Estimates, from a fitted model

compound | ML-estimated volume per atom [Å³]
Ca1 O8 Ru1 Sb2: 12.00
La1 Pb2: 30.7
Cd6 Fe25 S27: 18.19
O5 Sb2 Se1: 14.40
Co1 Fe1 O3: 9.50
Ag3 Ba2 Na1 S5: 23.8
C₈H₂₀Cl₄Se₂Ge: 11.83
Ge2 Os1 Tm6: 23.9